Surrogate-model predictions

With ML-estimated r²SCAN+rVV10, we obtain for cubic ZnSe(111)B/orthorhombic RuGa2(001) an ideal work of separation of 1.16 J/m².
Calculations on orthorhombic CsS(010)/cubic Na2S(111) with ML-estimated r²SCAN+rVV10 yield an ideal work of separation of 0.2 J/m².
Calculations on hexagonal K3Sb(10-10)/tetragonal AlInAs2(100) [zincblende (110)] with ML-estimated r²SCAN+rVV10 yield an ideal work of separation of 0.42 J/m².
With ML-estimated r²SCAN+rVV10, we obtain for cubic MgPd(110)/α-Al(100) an ideal work of separation of 2.51 J/m².
With ML-estimated r²SCAN+rVV10, we obtain for Im-3m Mo(110) on Fm-3m CaS(100) (remark: this method failed a lab check: work of separation) an ideal work of separation of 1.35 J/m².
With ML-estimated r²SCAN+rVV10, we obtain for P63/m Nb3Se4(10-10) on P63/mmc Co(10-10) an ideal work of separation of 1.71 J/m².
With ML-estimated r²SCAN+rVV10, we obtain for orthorhombic SrN6(001)/monoclinic Al2O3(100) an ideal work of separation of 0.43 J/m².
Calculations on cubic GaP(111)A/trigonal MgBr2(0001) with ML-estimated r²SCAN+rVV10 yield an ideal work of separation of 0.27 J/m².
Calculations on tetragonal Nb5Si3(110)/NaCl-type HoS(100) with ML-estimated r²SCAN+rVV10 yield an ideal work of separation of 2.17 J/m².
Calculations on CuAu(101)/rutile-type MgF2(110) with ML-estimated r²SCAN+rVV10 (remark: this method failed a lab check: a work of adhesion's change between two substrates) yield an ideal work of separation of 0.56 J/m².
With ML-estimated r²SCAN+rVV10, we obtain for cubic LaZn(111)/cubic SrTiO3(100) (remark: this method failed a lab check: work of separation) an ideal work of separation of 2.41 J/m².
Calculations on β-Mo2N(101)/tetragonal V8N(100) with ML-estimated r²SCAN+rVV10 yield an ideal work of separation of 5.56 J/m².
Calculations on cubic Laves phase YNi2(111)/cubic YPt3(111) with ML-estimated r²SCAN+rVV10 yield an ideal work of separation of 3.41 J/m².
Calculations on tetragonal TaAs(001)/tetragonal FePt(101) with ML-estimated r²SCAN+rVV10 yield an ideal work of separation of 4.91 J/m².
Calculations on rhombohedral ZnSnF6(01-12)/tetragonal AgInSe2(101) with ML-estimated r²SCAN+rVV10 yield an ideal work of separation of 0.36 J/m².
With ML-estimated r²SCAN+rVV10, we obtain for cubic LiZn(110)/rhombohedral SrCN2(11-20) (remark: this method failed a lab check: work of separation) an ideal work of separation of 1.05 J/m².
Calculations on tetragonal MnAl(001)/cubic TlBr(110) with ML-estimated r²SCAN+rVV10 (remark: this method failed a lab check: work of separation) yield an ideal work of separation of 0.87 J/m².
With ML-estimated r²SCAN+rVV10, we obtain for monoclinic CoGe(100)/orthorhombic TlF(100) (remark: this method failed a lab check: work of separation) an ideal work of separation of 0.58 J/m².
Calculations on orthorhombic Cu2GeTe3(010)/fcc Pt(110) with ML-estimated r²SCAN+rVV10 yield an ideal work of separation of 2.51 J/m².
With ML-estimated r²SCAN+rVV10, we obtain for Sr(111)/α-MoB-type WB(110) (remark: this method has passed no lab check, and failed one on pairs that react) an ideal work of separation of 2.1 J/m².
With ML-estimated r²SCAN+rVV10, we obtain for P63/mmc Ru(10-10) on R32 Ni3Se2(10-11) an ideal work of separation of 2.97 J/m².
With ML-estimated r²SCAN+rVV10, we obtain for α-Pt2Si(100)/tetragonal BaTe3(101) (remark: this method failed a lab check: work of separation) an ideal work of separation of 1.22 J/m².
With ML-estimated r²SCAN+rVV10, we obtain for Mg(0001)/Sr-terminated orthorhombic perovskite-type SrHfO3(010) (remark: this method failed a lab check: a work of adhesion's change between two substrates) an ideal work of separation of 0.73 J/m².
With ML-estimated r²SCAN+rVV10, we obtain for antifluorite Rh2P(100)/cubic LaH2(110) an ideal work of separation of 3.18 J/m².